Rough figures, taken from calculations and perturbed at random

formula & case & functional & (−/2−) double acceptor level above the valence band [eV] \\
\hline
monoclinic HfO$_2$ & Zr$_{Hf}$-Sr$_{Hf}$ associate & approximate DFT-HSE06 & 0.69 \\